Values estimated by a neural network for possibly hypothetical materials (not calculations):

In0.5Ga0.5P/Al0.625Ga0.375As0.9375Sb0.0625 on GaAs(001) | ML-HSE06 with spin–orbit coupling (remark: this method failed a lab check) | hole barrier from the first layer into the second: -0.28 eV
Sc-Mg-Ga compound Sc6Mg5Ga (P2/c) | ML-DFT (r2SCAN) | shear modulus: 30.7 GPa
Nb5Sn3Se15 (niobium tin selenide) (P2/m) | ML-r2SCAN+rVV10 | estimated band gap: 0.00 eV
Fm-3m Pt(100) on I-4 BAsO4(100) | ML-r2SCAN+rVV10 (remark: this method failed a lab check) | work of separation: 0.52 J/m²
ZrSnO3 (R3m) | ML-r2SCANh | static permittivity: 33.1
B2O3(01−11) (trigonal boria structure)/RuAl(110) interface | ML-r2SCAN+rVV10 with HSE06 band edges | electron barrier: 3.31 eV
Pr-Cu-Ga compound PrCuGa3 (I4mm) | ML-DFT (r2SCAN) | energy of formation: -0.59 eV per atom
BGa3 (I4/mmm) | ML-r2SCAN, from the Fermi surface | mean plasma frequency: 6.24 eV
amorphous Si44Mg42Ta8Ti6 oxide | an ML model of a learned potential | density: 3.19 g/cm³
amorphous In10As13Sn9Ag68 | ML-r2SCAN with HSE06's shift (remark: a learned potential made the glass; this method failed a lab check) | estimated Tauc gap: 1.52 eV
hexagonal NbN(10-11)/hexagonal Ba4Ta2O9(10-10) stack, lattice match 2 | ML-r2SCAN+rVV10 (remark: this method failed a lab check) | work of separation: 1.37 J/m²
Cs4TiSiAs4 (I222), (110) surface, from the bulk band edges | ML-hybrid DFT (HSE06) | ionization potential: 2.11 eV
In3C (indium carbide) (R-3m) | ML-r2SCAN+rVV10 | shear modulus: 26.0 GPa
amorphous Si59Hf27Pb7B7 oxynitride with 25% N | ML-r2SCAN with HSE06's shift (remark: a learned potential made the glass; this method failed a lab check) | estimated Tauc gap: 4.42 eV
DyNiB4 (dysprosium nickel boride) (I4/mmm), (1 0 0) face | ML-DFT (r2SCAN) | surface energy: 2.46 J/m²
β-Al1.25In0.25Ga0.5O3/β-Al0.25In0.5Ga1.25O3 interface on β-Al1.5Ga0.5O3(−201) | an ML model of a dielectric-dependent hybrid with spin–orbit coupling (remark: this method failed a lab check) | electron barrier from the first layer into the second: -0.90 eV
CaP2F12 bilayer | ML-r2SCAN+rVV10 (remark: this method failed a lab check) | work of separation: 0.191 J/m²
IrTe2 on O-terminated diamond(110) | ML-r2SCAN with HSE06 band edges (remark: this method failed a lab check) | electron barrier: 3.48 eV
Ba2Ag2CoO2S2 (I4/mmm) | ML-DFT (r2SCAN) (remark: without LO-TO splitting) | top optical phonon: 439 cm⁻¹
Ba-Mg-Ti-Al compound BaMg7Ti5Al5 (Pmc2_1) | ML-DFT (r2SCAN) | plasma frequency: 1.68 eV
a-Si34.5Mg3.8O39.5N22.2 | ML-DFT (r2SCAN) (remark: a learned potential made the glass) | formation energy: -2.14 eV/atom
MgS (magnesium sulfide) (F-43m), neutral point defect Va_{S}, sulfur-rich environment | ML-r2SCAN+rVV10 | defect formation energy: 4.90 eV
Mg3AgMoPt2S2O15 (C2/m) | ML-r2SCAN+U | estimated band gap: 1.13 eV
amorphous Si92Mo8 oxynitride with 59% N | ML-r2SCAN+rVV10 (remark: a learned potential made the glass) | density: 3.10 g/cm³
a-Si22La10.2Sc7.1O42.5N18.2 | an ML model of a learned potential | density: 4.04 g/cm³
cubic RuAl(100) on a rhombohedral Bi2Se3(0001) substrate | ML-r2SCAN+rVV10 with HSE06 band edges (remark: this method failed a lab check) | electron barrier: -0.57 eV
Na12BiTa3O16 (R3m) | ML-DFT (r2SCAN) | bulk modulus: 74 GPa
N12H8ClFO (Cc) | ML-r2SCAN+rVV10 | hole mass: 15.5 m_e
Im-3m Ta(110) on P-4m2 InGaAs2(100) [zincblende (110)] | ML-r2SCAN+rVV10 with HSE06 band edges (remark: this method failed a lab check) | electron barrier: -0.15 eV
GaP0.375As0.625/Ge0.6875Si0.3125 interface on Ge(110) | ML-HSE06 with spin–orbit coupling (remark: this method failed a lab check) | hole barrier from the first layer into the second: -0.48 eV
Y6SiAs2Se3 (P-31c) | ML-DFT (r2SCAN) | estimated band gap: 0.00 eV
α-FeSi2/Ge(110) | ML-r2SCAN with HSE06 band edges (remark: this method failed a lab check) | electron barrier: 0.57 eV